Output of a DFT surrogate for materials that may not exist:

Task: estimate the ML-r²SCAN result for molybdenum aluminum carbide (MoAl4C3) in R-3m, no. 166.
Answer: formation energy -0.04 eV/atom

Task: estimate the ML-r²SCAN result for Ti4Mn20Al3Ru in P4mm.
Answer: formation energy -0.14 eV/atom

Task: estimate the ML-r²SCAN result for LuCo3SO in P31m, no. 157.
Answer: formation energy -1.06 eV/atom

Q: What does ML-r²SCAN give for Cs4GaAlBi4 in P21/m?
A: The formation energy is -0.48 eV/atom.

Task: estimate the ML-r²SCAN result for Ti5B2Bi in I4/mcm.
Answer: formation energy -0.48 eV/atom

Task: estimate the ML-rev-vdW-DF2 result for UNb4Sn12Pd3 intermetallic in P3, no. 143.
Answer: formation energy -0.21 eV/atom

Task: estimate the ML-r²SCAN result for magnesium barium vanadium oxide (Mg3BaV2O9) in P321, no. 150.
Answer: formation energy -2.91 eV/atom

Task: estimate the ML-r2SCAN+rVV10 result for Na3Cd2TaTe6 in C2/m.
Answer: formation energy -0.66 eV/atom

Task: estimate the ML-r2SCAN+rVV10 result for iridium platinum phosphide (Ir3Pt2P2) in I41/amd, no. 141.
Answer: formation energy -0.39 eV/atom

Q: What does ML-r²SCAN give for samarium zinc germanide (Sm2ZnGe2) in P1, no. 1?
A: The formation energy is -0.82 eV/atom.

Q: What does ML-r2SCAN+U give for K2CuCrF6 in Fm-3m?
A: The formation energy is -2.75 eV/atom.

Task: estimate the ML-r²SCAN result for Zr9Mo3Al4 intermetallic in P4/mmm, no. 123.
Answer: formation energy -0.28 eV/atom

Task: estimate the ML-r2SCAN+rVV10 result for AgSnSe2Te4 in P2/m.
Answer: formation energy -0.08 eV/atom

Task: estimate the ML-r2SCAN+rVV10 result for Rh4AlGe3 in P-3.
Answer: formation energy -0.63 eV/atom

Q: What does ML-r²SCAN give for lithium magnesium cobalt fluoride (LiMgCoF6) in P-31c, no. 163?
A: The formation energy is -2.96 eV/atom.

Task: estimate the ML-r²SCAN result for Cu2FeMn3 intermetallic in R-3m, no. 166.
Answer: formation energy 0.08 eV/atom